Estimated by a model fitted to DFT

- monoclinic ZrO2, substitutional carbon on the zirconium sublattice next to substitutional tungsten on the zirconium sublattice: ML-estimated HSE06 (remark: shallow levels aren't counted) ε(+1/0) referenced to the valence band edge 3.67 eV
- wurtzite GaN [P63mc], B on Ga's site next to interstitial vanadium (V, which isn't a vacancy): surrogate hybrid DFT (HSE06) (remark: shallow levels aren't counted) transition level above valence band (+1/0) 3.03 eV
- β-Si3N4, Be interstitial next to a Li_i interstitial: estimated HSE06 binding energy of the neutral pair 1.18 eV
- θ-Al2O3, Fe replacing an Al atom paired with an extra, interstitial Be atom: ML-predicted HSE06 pair binding energy (Fe_Al(-1) + Be_i(0) → Fe_Al–Be_i(-1)) 0.91 eV
- bixbyite Y2O3, single Sn atom replacing Y next to the Ta-on-Y substitution: ML-HSE06 binding energy of the complex formed via Sn_Y(-2) + Ta_Y(-1) → Sn_Y–Ta_Y(-3) 0.74 eV
- polar orthorhombic HfO2, S occupying one O site in the first coordination shell of an interstitial Co atom: estimated HSE06 (remark: shallow levels aren't counted) thermodynamic 0/-1 level above the valence band 4.92 eV
- bixbyite In2O3, interstitial iron beside the oxygen vacancy: surrogate HSE06 binding energy with the Fermi level at the conduction band's bottom 0.68 eV
- c-Si, interstitial Cr next to interstitial O: ML-HSE06 binding energy associated with Cr_i(0) + O_i(0) → Cr_i–O_i(0) 0.55 eV
- In0.5Ga0.5As, with In and Ga in alternate (001) planes (the real alloy is mostly random), Y_In-F_i complex: ML-predicted HSE06 (remark: shallow levels aren't counted) +1/-1 level relative to the VBM 0.1 eV
- diamond, Si substituting for C and Cr at an interstitial site on neighbouring sites: ML-predicted HSE06 binding energy (positive if they attract) (Si_C(0) + Cr_i(+1) → Si_C–Cr_i(+1)) 0.35 eV
- hexagonal La2O3, Si_La-H_i pair: ML-predicted HSE06 binding energy with pair and constituents neutral 4.11 eV
- InGaZnO4 [P2/m], B-on-Ga substitution immediately neighbouring a single Zn atom replacing Ga, an ordered alloy: surrogate HSE06 binding energy for B_Ga(0) + Zn_Ga(0) → B_Ga–Zn_Ga(0) 0.38 eV